A fitted model's guesses (not first-principles results).

- Pu6Ir2Te3Se(001) in C2/m: ML-r²SCAN+rVV10 work function 4.07 eV
- S2MgO3 in Pnma: ML-r²SCAN+U estimated band gap 4.10 eV
- Sr2Au2In(100) in C2/c: ML-DFT-r2SCAN surface energy 0.68 J/m²
- P-6m2 InSe(0001) on C2/c Ba2ZnO3(001): ML-r²SCAN+rVV10 (remark: this method failed a lab check) work of separation 0.34 J/m²
- amorphous Au39Al36Mg25 oxide: ML-r²SCAN+rVV10 (remark: a learned potential made the glass) density 6.06 g/cm³
- Lu2MgS4 in Fd-3m: ML-DFT-r2SCAN electronic permittivity 5.03
- amorphous Si47Y29Sr15Al9 oxide: an ML model of a learned potential density 3.59 g/cm³
- Y2S4O11 in C2/c: ML-r²SCANh electronic permittivity 2.98